## CaH2(001) [Pnma] on a Ba3SiO5(112) [I4/mcm] substrate
ML-r2SCAN+rVV10 with HSE06 band edges results
barrier height for holes going from the film to the substrate: -0.2 eV

## P63mc CdBr2(0001) [4H polytype] on Pmn21 Cu2MgSiS4(110)
ML-r2SCAN+rVV10 with HSE06 band edges results
barrier height for holes going from the film to the substrate: -2.4 eV

## SiO2(10-10) [P3221] on a SrBi2O4(100) [C2/m] substrate
ML-r2SCAN+rVV10 with HSE06 band edges results
barrier height for holes going from the film to the substrate: -2.0 eV

## ScVO4(101) [I41/amd] on a BAs(110) [F-43m] substrate
ML-r2SCAN+rVV10 with HSE06 band edges results
barrier height for holes going from the film to the substrate: -3.4 eV

## CdSe(110) [F-43m] on a MoS2(0001) [P63/mmc] substrate
ML-r2SCAN+rVV10 with HSE06 band edges results
barrier height for holes going from the film to the substrate: -0.4 eV

## LuVO4(100) [I41/amd] on a CuInSe2(110) [I-42d] substrate
ML-r2SCAN+rVV10 with HSE06 band edges results
barrier height for holes going from the film to the substrate: -3.4 eV

## AlGaN2(110) [Pmc21] [wurtzite (10-10)] on a Cs2TeCl6(111) [Fm-3m] substrate
ML-r2SCAN+rVV10 with HSE06 band edges results
barrier height for holes going from the film to the substrate: 1.0 eV

## P-3m1 BaMg2P2(0001) on Cmcm MgTi2O5(001)
ML-r2SCAN+rVV10 with HSE06 band edges results
barrier height for holes going from the film to the substrate: 3.0 eV

## SrF2(111) [Fm-3m] on a BaMg2Bi2(10-11) [P-3m1] substrate
ML-r2SCAN+rVV10 with HSE06 band edges results
barrier height for holes going from the film to the substrate: -6.8 eV

## AgInO2(01-12) [R-3m] on a Ca4As2O(001) [I4/mmm] substrate, coincidence cell 2
ML-r2SCAN+rVV10 with HSE06 band edges results
barrier height for holes going from the film to the substrate: -1.5 eV

## BAs(110) [F-43m] on a BiSe2(10-1) [C2/m] substrate
ML-r2SCAN+rVV10 with HSE06 band edges results
barrier height for holes going from the film to the substrate: 0.1 eV

## HfZrO4(001) [P-1] [baddeleyite (001)] on a Te(10-10) [P3121] substrate
ML-r2SCAN+rVV10 with HSE06 band edges results
barrier height for holes going from the film to the substrate: -3.1 eV

## TiP2S6(110) [Fdd2] on a LiCl(100) [Fm-3m] substrate, coincidence cell 2
ML-r2SCAN+rVV10 with HSE06 band edges results
barrier height for holes going from the film to the substrate: 0.9 eV

## BaWO4(001) [I41/a] on a BaHfN2(001) [P4/nmm] substrate
ML-r2SCAN+rVV10 with HSE06 band edges results
barrier height for holes going from the film to the substrate: -4.3 eV

## PbTiO3(100) [P4mm] on a NdPdBi(110) [F-43m] substrate
ML-r2SCAN+rVV10 with HSE06 band edges results
remark: 4f levels left out
barrier height for holes going from the film to the substrate: -2.8 eV

## P21/m TiS3(001) on P4/nmm Ba2OTe(001)
ML-r2SCAN+rVV10 with HSE06 band edges results
barrier height for holes going from the film to the substrate: -0.7 eV

## ZnO(10-10) [P63mc] on a NaErS2(0001) [R-3m] substrate
ML-r2SCAN+rVV10 with HSE06 band edges results
remark: 4f levels left out
barrier height for holes going from the film to the substrate: -1.0 eV

## MoTe2(0001) [P63/mmc] on a CdSe(110) [F-43m] substrate
ML-r2SCAN+rVV10 with HSE06 band edges results
barrier height for holes going from the film to the substrate: 0.9 eV

## LuN(100) [Fm-3m] on a Ge(110) [Fd-3m] substrate
ML-r2SCAN+rVV10 with HSE06 band edges results
barrier height for holes going from the film to the substrate: -0.7 eV

## RbHoS2(0001) [R-3m] on a BaSnO3(100) [Pm-3m] substrate
ML-r2SCAN+rVV10 with HSE06 band edges results
remark: 4f levels left out
barrier height for holes going from the film to the substrate: 2.4 eV

## La2O3(110) [Ia-3] on a CuInS2(110) [I-42d] substrate
ML-r2SCAN+rVV10 with HSE06 band edges results
barrier height for holes going from the film to the substrate: -2.0 eV

## I-42m Cu2CdGeSe4(103) on R-3m Ba3V2O8(01-12)
ML-r2SCAN+rVV10 with HSE06 band edges results
barrier height for holes going from the film to the substrate: 3.1 eV

## CaO(100) [Fm-3m] on a BaSnO3(110) [Pm-3m] substrate
ML-r2SCAN+rVV10 with HSE06 band edges results
barrier height for holes going from the film to the substrate: 1.7 eV

## Imma Zn2SnO4(101) [spinel (111)] on I4/mmm Ca4P2O(001)
ML-r2SCAN+rVV10 with HSE06 band edges results
barrier height for holes going from the film to the substrate: -2.7 eV